Estimated by a model fitted to DFT

ML-estimated HSE06 gives the nearest-neighbour configuration of substitutional Ba on the In site and substitutional C on the O site in cubic In2O3 a E_B (neutral) of 3.1 eV.

estimated HSE06 predicts that the 1NN complex of substitutional P on the La site with P on the O sublattice in hexagonal La2O3 has a binding energy associated with P_La(+2) + P_O(+5) → P_La–P_O(+7) of 0.8 eV.

surrogate HSE06 predicts that a nearest-neighbor pair of a sodium interstitial and a S_As substitution in zinc-blende GaAs in F-43m has an energy released by the reaction S_As(+1) + Na_i(+1) → S_As–Na_i(+2) of -0.42 eV.

ML-HSE06 predicts that one P atom in place of a host O atom directly beside one F atom in place of a host O atom in HfZrO4 in Pc (an ordered alloy) has a stabilization energy of the pair in F_O(+1) + P_O(+5) → F_O–P_O(+6) of -0.46 eV.

ML-estimated HSE06 gives an extra Cl atom between lattice sites directly beside the Ag-on-Si substitution in silicon a binding energy evaluated at the valence band's top of 0.71 eV.

ML-HSE06 predicts that a Cr interstitial beside Al substituting for Zr in monoclinic ZrO2 has a binding energy with the Fermi level at mid-gap of 1.36 eV.

ML-predicted HSE06 gives the nearest-neighbour pair of one Re atom in place of a host W atom and Mo at a site normally held by W in bulk 2H-WSe2 a binding energy when E_F lies at the valence band's top of -0.16 eV.

ML-HSE06 gives a vacancy on the Si sublattice next to substitutional Bi on the Ge site in SiGe, ordered as zinc blende (the real alloy is random) a binding energy of the pair in charge state -1 of 1.65 eV.